Wherever a method is named below, the value is a machine-learned estimate of what it would give, not a calculation or measurement. Some random noise has been added.

Density functional theory with surrogate r2SCAN puts the work of adhesion (energy per area to part the interface into relaxed surfaces, leaving the impurity where the energy is lower) for the TiN(001)/ZrO2(-111) (baddeleyite structure) stack with 6.8 Cl atoms per square nanometre between the layers (remark: not checked against measurements) at about 0.14 J/m².
Property: relaxed work of adhesion; system: the Bi(0001)/tungsten carbide-type TaN(10-10) interface after the addition of 8.9e14 O atoms per square centimetre (remark: this method has passed no lab check, and failed one on pairs that react); surrogate r2SCAN+rVV10 value: 0.8 J/m².
Result for Cd(0001) bonded to B-ended HfB2(0001) (aluminium diboride structure) with O at a coverage of 1/3 ML in between (remark: this method has passed no lab check, and failed one on pairs that react), surrogate r2SCAN+rVV10 level, work of separation (relaxed, with the impurity staying on whichever surface gives the lower energy): 1.7 J/m2.
For RuAl(110) on rhenium diboride-type ReB2(11-20) with a sheet density of 1.2e15 O atoms per cm² between them (remark: this method has passed no lab check, and failed one on pairs that react), surrogate r2SCAN+rVV10 gives the work of separation as 2.0 J/m2.
The surrogate r2SCAN number for the relaxed work of separation of a film of La(001) on GaN(11-20) (wurtzite structure) with S impurities at 2.6e14 cm⁻² at the interface (remark: not checked against measurements) is 2.0 J/m2.
The surrogate r2SCAN number for the relaxed work of separation of Cr(110) in contact with TaN-ended TaN(11-21) (ε-TaN structure) across an interface containing a sheet density of 4.3e14 Al atoms per cm² (remark: not checked against measurements) is 3.5 J/m2.
When Cu(111) on B2O3(01-11) (trigonal boria structure) with 12.8 atoms of O per square nanometre between them (remark: this method failed a lab check: a work of adhesion's change between two substrates) is treated with surrogate r2SCAN+rVV10, the relaxed film-substrate work of separation is about 0.3 J/m2.
